# Learned estimates of DFT results for possibly hypothetical materials

[an ML model of a dielectric-dependent hybrid+SOC] β-Ga1.5In0.5O3/β-Ga1.25Al0.75O3 heterojunction, coherently strained to (001)-oriented β-Al0.75Ga1.25O3 (remark: this method failed a lab check): valence band offset of β-In0.5Ga1.5O3 with respect to β-Al0.75Ga1.25O3 = 0.27 eV
[ML-DFT-r2SCAN] ZnIn3Te2AsSe2 (Pbcm), (120) surface: surface energy σ = 0.36 J m-2